Estimates, from a fitted model

For each compound: ML-estimated band gap [electron-volts]; ML-estimated volume per atom [Å³]; ML-estimated thermal conductivity [W/(m K)]
ZnIn₂Se₃.₅Te₀.₅, 1.75 27.6 1.95
tetragonal SrLi₁.₈Ni₀.₂SnS₄ (I4̄2m, no. 121), 2.26 21.6 1.46
HgCl₁.₈Br₀.₂, 3.93 28.1 0.418
Cs₆MnTe₃.₉S₀.₁, 2.46 46.7 0.59
HoBrO, 5.61 19.86 3.44
Gd2.6Ga1.4O6, 5.16 14.41 3.98
ordered Ba₀.₅Ca₀.₅MoO₄, 4.43 14.87 3.04
Ni₇Sb₆O₂₄, 2.57 10.48 10.3
Rb₀.₈₅Cs₀.₁₅F, 9.87 23.3 1.06
MnI₁.₅O₀.₅, 2.94 29.9 1.40
LiCu₃PTe₄, 1.17 24.5 1.49
orthorhombic NaSrZrCl₇ (Cmcm, no. 63), 4.73 26.9 0.80
RbScMo₂O₆, 1.24 12.77 4.56
Gd₀.₁₈Sc₁.₈₂Se₃, 1.29 23.8 1.64
I₆K₂Se, 1.32 39.9 0.497
Cu₀.₈₉Ge₀.₆₅Sn₁.₉₅P₂.₅, 0.68 21.5 2.34
tetragonal Mg₀.₈₈Hg₀.₁₂Se (I4̄2m, no. 121), 2.66 25.3 1.77
Co₀.₃Mn₀.₇Ga₂S₄, 2.86 21.0 3.08
K₇Mn₂H₁₁, 3.30 18.70 2.76
orthorhombic FeGd₂O₄ (Pnma, no. 62), 2.53 13.57 2.54
Ga0.08AsIn0.92 (F-43m), 0.48 27.5 9.5
Sr₂GeS₄, 3.11 25.3 1.34
Sr4BaSiAl6O16, 6.20 14.67 1.96
Ge₀.₆₅Sn₀.₃₅Bi₂Te₄, 0.20 31.7 0.66
AsPIr, 1.03 16.11 22.1
RbCs₀.₀₄Na₀.₉₆S, 3.20 28.2 1.21
Se₀.₉S₀.₁, 1.96 27.1 1.08
Zn₂InSbSe₅, 1.80 26.0 0.95
AsNb₂Rb₃Te₁₁, 0.79 34.8 0.59
Nd2S2.76Se0.24, 2.62 23.8 1.33
Cd₀.₃₉Ca₀.₆₁O, 3.85 13.47 4.82
Al0.18Te2CuGa0.82, 1.40 27.0 4.14